Calculated results with some random noise added

- HfZrO4 in Pc, Ta on Hf's site next to interstitial H, an ordered alloy: approximate hybrid DFT (HSE06) pair binding energy (energy cost of separating the pair) for Ta_Hf⁺ + H_i⁺ -> (Ta_Hf–H_i)²⁺ -0.05 eV
- wurtzite ZnO in P63mc, N on O's site next to interstitial H: approximate hybrid DFT (HSE06) (remark: N_O–H_i(+4) may not be converged; the host may rearrange around N_O(+3)) pair binding energy (energy cost of separating the pair) for N_O³⁺ + H_i⁺ -> (N_O–H_i)⁴⁺ -1.19 eV
- monoclinic HfO2 in P21/c, Ta on Hf's site next to interstitial N: approximate hybrid DFT (HSE06) (remark: Ta_Hf–N_i can rearrange into a lower defect; N_i can rearrange into a lower defect) pair binding energy (energy cost of separating the pair) for Ta_Hf⁺ + N_i²⁺ -> (Ta_Hf–N_i)³⁺ -0.41 eV
- monoclinic ZrO2 in P21/c, Nb on Zr's site next to a vacancy of Zr: approximate hybrid DFT (HSE06) (remark: the host may rearrange around Nb_Zr–v_Zr(+1); the host may rearrange around Nb_Zr–v_Zr(0)) donor ionization energy (0/+) 3.94 eV
- beta-gallium oxide in No. 12, O vacancy neighboring a substitutional Hf impurity at the Ga site: approximate hybrid DFT (HSE06) (remark: at or just beyond a band edge in HSE06) donor level (0/+) above E_v 4.41 eV
- zinc-blende cadmium telluride in No. 216, substitutional P impurity at the Te site: approximate hybrid DFT (HSE06) (remark: the host may rearrange around P_Te(+1)) transition level (-/+) above E_v -0.09 eV
- SnO2 in P42/mnm, Sb migration by the interstitial mechanism, rutile, charge +5: approximate DFT (r2SCAN) (remark: In r2SCAN a form with the displaced host atom further from the guest, or the host further rearranged, lies up to 0.4 eV below the lowest compact form) migration barrier E_m in the [0 0 1] direction 1.66 eV
- hexagonal gallium nitride, Ga vacancy neighboring a substitutional Mn impurity at the Ga site: approximate hybrid DFT (HSE06) pair binding energy (energy cost of separating the pair) for Mn_Ga⁰ + V_Ga⁰ -> (Mn_Ga–V_Ga)⁰ 0.63 eV
- diamond cubic silicon in No. 227, Te substitutional neighboring a Sb substitutional: approximate hybrid DFT (HSE06) pair binding energy (energy cost of separating the pair) for Sb_Si⁺ + Te_Si⁰ + e⁻ -> (Sb_Si–Te_Si)⁰ 0.74 eV
- C-type yttrium oxide, H at an interstitial site neighboring an O vacancy: approximate hybrid DFT (HSE06) pair binding energy (energy cost of separating the pair) for V_O⁰ + H_i⁻ -> (V_O–H_i)⁻ -0.09 eV
- A-type lanthanum oxide, substitutional Hf impurity at the La site neighboring a substitutional Hf impurity at the La site: approximate hybrid DFT (HSE06) pair binding energy (energy cost of separating the pair) for Hf_La⁻ + Hf_La⁻ -> (Hf_La–Hf_La)²⁻ 0.25 eV
- alpha-alumina, substitutional Zr impurity at the Al site neighboring a substitutional N impurity at the O site: approximate hybrid DFT (HSE06) pair binding energy (energy cost of separating the pair) for N_O⁰ + Zr_Al⁺ -> (N_O–Zr_Al)⁺ 0.35 eV
- 4H-SiC in P63mc, As on Si's site next to B on C's site: approximate hybrid DFT (HSE06) donor level (0/+) above E_v 0.09 eV
- 2H-aluminum nitride, substitutional Si impurity at the Al site neighboring a substitutional O impurity at the N site: approximate hybrid DFT (HSE06) pair binding energy (energy cost of separating the pair) for O_N⁻ + Si_Al⁺ + e⁻ -> (O_N–Si_Al)⁻ 1.45 eV
- diamond-cubic germanium, interstitial Cr (Cr_i) diffusion, 1+ charge state, unpaired electrons: 5: approximate hybrid DFT (HSE06) energy barrier for three-dimensional migration 0.5 eV
- rhombohedral perovskite lanthanum aluminate, H at an interstitial site neighboring a La vacancy: approximate hybrid DFT (HSE06) (remark: the host may rearrange around v_La–H_i(+2); a lower state of v_La–H_i(+2) may be missing) pair binding energy (energy cost of separating the pair) for V_La⁺ + H_i⁺ -> (V_La–H_i)²⁺ 1.63 eV
- zinc-blende SiGe in No. 216, H at an interstitial site neighboring a substitutional P impurity at the Ge site, an ordered alloy: approximate hybrid DFT (HSE06) pair binding energy (energy cost of separating the pair) for P_Ge⁺ + H_i⁻ -> (P_Ge–H_i)⁰ 1.28 eV
- zinc-blende boron arsenide, migration of the P_As–V_As pair, 1- charge state, unpaired electrons: 2: approximate hybrid DFT (HSE06) (remark: In r2SCAN the search met a form with two or more host atoms on other elements' sites, 4.1 eV under the path's top) energy barrier for three-dimensional migration 6.58 eV
- rock-salt magnesium oxide, substitutional Sc impurity at the Mg site neighboring a substitutional Sc impurity at the Mg site: approximate hybrid DFT (HSE06) pair binding energy (energy cost of separating the pair) for neutral pair from neutral constituents 0.89 eV
- c-indium oxide, substitutional Zn impurity at the In site neighboring a substitutional Sn impurity at the In site: approximate hybrid DFT (HSE06) pair binding energy (energy cost of separating the pair) for Fermi level at the conduction band minimum 0.74 eV
- alpha-quartz silica in No. 154, substitutional Ge impurity at the Si site neighboring a substitutional C impurity at the Si site: approximate hybrid DFT (HSE06) (remark: the host may rearrange around C_Si–Ge_Si(-2)) pair binding energy (energy cost of separating the pair) for C_Si⁰ + Ge_Si⁻ + e⁻ -> (C_Si–Ge_Si)²⁻ 2.55 eV
- BeO in P63mc, B migration by the interstitial mechanism, wurtzite, charge -1: approximate DFT (r2SCAN) migration energy barrier E_m parallel to the (0 0 1) plane 1.11 eV
- MoS2 in P63/mmc, In migration by the interstitial mechanism, bulk 2H, charge +1: approximate DFT (r2SCAN) (remark: r2SCAN's barrier changed by -0.25 eV from the smaller supercell to the larger, so it may not be converged in the cell's size) migration energy barrier E_m parallel to the (0 0 1) plane 1.65 eV
- zinc-blende ZnSe, interstitial Fe (Fe_i) diffusion, 2+ charge state, unpaired electrons: 4: approximate DFT (r2SCAN) energy barrier for three-dimensional migration 0.58 eV